Estimated by a model fitted to DFT

Q: What does estimated HSE06 hybrid DFT give for the gallium–barium complex (Ga_Zr–Ba_Zr) in monoclinic zirconium oxide (remark: shallow levels aren't counted)?
A: The (-1/-3) thermodynamic transition level above the valence band edge is 2.21 eV.

Q: What does ML-estimated HSE06 hybrid DFT give for K on In's site next to Sn on In's site in CuAu-I ordered InGaAs2 [P-4m2] (an ordered alloy) (remark: shallow levels aren't counted)?
A: The (+1/0) thermodynamic transition level above the valence band edge is 0.01 eV.